Properties predicted by machine learning (not simulated directly).

When a Ge-site vacancy in Ga2GeS4 in Pnma (in the growth environment that most promotes this defect) is calculated with ML-r2SCAN with HSE06 band edges (remark: further charges may be stable), the defect formation energy at mid-gap is 0.43 eV.
When F-43m ZnSe(110) on R-3m AgCrO2(1-102) is calculated with ML-r2SCAN+rVV10 with HSE06 band edges, the VBO (ZnSe − AgCrO2) is 0.32 eV.